Approximate values: calculated results with some random noise added.

This section concerns a vertical MoSTe/MoTeSe heterostructure of monolayers (remark: this method failed a lab check: barrier for holes), whose hole barrier from the lower sheet into the upper in approximate r²SCAN+rVV10 with HSE06 band edges is -1.0 eV.
For the hole barrier from the lower sheet into the upper of a vertical zirconium trisulfide/tin disulfide heterostructure of monolayers (remark: this method failed a lab check: barrier for holes), approximate r²SCAN+rVV10 with HSE06 band edges yields about -0.96 eV.
Estimated hole barrier from the lower sheet into the upper for a vertical copper tungsten sulfide/antimonene heterostructure of monolayers (remark: this method failed a lab check: barrier for holes) (approximate r²SCAN+rVV10 with HSE06 band edges): about 1.6 eV.
The value we adopt for the approximate r²SCAN+rVV10 with HSE06 band edges hole barrier from the lower sheet into the upper of SnO on CdBr2 (remark: this method failed a lab check: barrier for holes) is -1.90 eV.
System: WTeSe on Bi2Se3 (remark: unreliable, as it has next to no gap; this method failed a lab check: barrier for holes); functional: approximate r²SCAN+rVV10 with HSE06 band edges; hole barrier from the lower sheet into the upper: -1.11 eV.
The approximate r²SCAN+rVV10 with HSE06 band edges prediction for the hole barrier from the lower sheet into the upper of a vertical molybdenum ditelluride/zirconium trisulfide heterostructure of monolayers (remark: this method failed a lab check: barrier for holes) is -1.6 eV.
Checked the approximate r²SCAN+rVV10 with HSE06 band edges hole barrier from the lower sheet into the upper for a vertical ZrSeS/hafnium trisulfide heterostructure of monolayers (remark: this method failed a lab check: barrier for holes) and got -0.43 eV.
Result for a vertical germanium monosulfide/gallium selenide heterostructure of monolayers (remark: this method failed a lab check: barrier for holes), approximate r²SCAN+rVV10 with HSE06 band edges level, hole barrier from the lower sheet into the upper: -0.6 eV.
[approximate r²SCAN+rVV10 with HSE06 band edges] The hole barrier from the lower sheet into the upper for GeI2 on HfS3 (remark: this method failed a lab check: barrier for holes) is -0.3 eV.
The hole barrier from the lower sheet into the upper for a vertical bismuth oxychloride/Mo$_{0.75}$W$_{0.25}$Se$_{2}$ heterostructure of monolayers (remark: this method failed a lab check: barrier for holes), according to approximate r²SCAN+rVV10 with HSE06 band edges, is 2.60 eV.
The approximate r²SCAN+rVV10 with HSE06 band edges hole barrier from the lower sheet into the upper for a vertical PtSSe/WSi$_{2}$N$_{4}$ heterostructure of monolayers (remark: this method failed a lab check: barrier for holes) is 0.44 eV.
Approximate r²SCAN+rVV10 with HSE06 band edges | a vertical MoSSe/Mo$_{0.25}$W$_{0.75}$Te$_{2}$ heterostructure of monolayers (remark: this method failed a lab check: barrier for holes) | hole barrier from the lower sheet into the upper | about 1.30 eV
If you need the hole barrier from the lower sheet into the upper for ZrSeS on antimonene (remark: unreliable, as it has next to no gap; this method failed a lab check: barrier for holes), approximate r²SCAN+rVV10 with HSE06 band edges gives about 0.95 eV.
Turning to a vertical MoTeS/WSeTe heterostructure of monolayers (remark: unreliable, as it has next to no gap; this method failed a lab check: barrier for holes), the approximate r²SCAN+rVV10 with HSE06 band edges hole barrier from the lower sheet into the upper amounts to 1.7 eV.
Q: What is the approximate r²SCAN+rVV10 with HSE06 band edges hole barrier from the lower sheet into the upper for a vertical tungsten ditelluride/platinum ditelluride heterostructure of monolayers (remark: this method failed a lab check: barrier for holes)? A: about 0.4 eV.
Going by approximate r²SCAN+rVV10 with HSE06 band edges, the hole barrier from the lower sheet into the upper for a vertical WSeTe/ZrSSe heterostructure of monolayers (remark: unreliable, as it has next to no gap; this method failed a lab check: barrier for holes) should be about -1.1 eV.
For a vertical ZrSSe/hafnium diselenide heterostructure of monolayers (remark: this method failed a lab check: barrier for holes), we find the approximate r²SCAN+rVV10 with HSE06 band edges hole barrier from the lower sheet into the upper to be 0.3 eV.
